Formula  Space group  Case  Functional  Remark  Result
Hf3TaBe4Ge4  P-6m2  -  ML-DFT-r2SCAN  -  energy of formation -0.5 eV per atom
ordered CdSe0.8S0.2  R3m  -  ML-DFT-r2SCAN  -  mean linear thermal expansion at 300 K 4 ppm/K
MoIr3–SiGe(110) interface  -  -  ML-DFT-r2SCAN  -  interface energy 0.5 J/m²
Al0.875Ga0.125As0.75Sb0.25–Sn0.0625Ge0.9375 heterointerface, (110) orientation, at the in-plane lattice constant of Ge  -  -  ML-HSE06 with spin–orbit coupling  this method failed a lab check  electron barrier from the first layer into the second 0.0 eV
amorphous 91.6ZnO-5.3B2O3-3.2GeO2 (mol%)  -  -  ML-r2SCAN+rVV10  a learned potential made the glass  density 5.2 g/cm³
Ni5B3O9F  Pnma  nitrogen dopant on an oxygen site (NO)  ML-DFT-HSE06  further charges may be stable  transition level above valence band (0/-1) 2.0 eV
Dy3ZrN4  Cmmm  neutral N vacancy, N-rich  ML-DFT-r2SCAN  -  defect formation energy 4.3 eV
amorphous 27.1In2O3-49.6ZrO2-23.3Ga2O3 (mol%)  -  -  ML-r2SCAN+rVV10  a learned potential made the glass  formation energy -2.5 eV/atom
Ge3SeS2  Cc  at T = 300 K  ML-r2SCAN+rVV10  -  isotopically pure lattice thermal conductivity 3 W/(m K)
1T-PdTe2(0001) on top of tetragonal Bi2O2Se(103)  -  -  ML-r2SCAN+rVV10  this method failed a lab check  work of separation 0.5 J/m²
SnNbU  Pmma  -  ML-DFT-r2SCAN  -  energy of formation -0.2 eV per atom
C10H14Cl2N10O  P2/c  -  ML-r2SCAN+rVV10  -  bulk modulus 17 GPa